Estimates for ideal, clean interfaces

Calculations on ScB2 (11-20) (P6/mmm) on top of Zr3Si (100) (P42/n) with ML-r²SCAN+rVV10 yield an interfacial work of separation of 4.06 J m-2.